Task: estimate the ML-r2SCAN meta-GGA result for glassy Ge0.52Te0.24Se0.24 (remark: a learned potential made the glass).
Answer: total dielectric constant (electronic + ionic) 26.4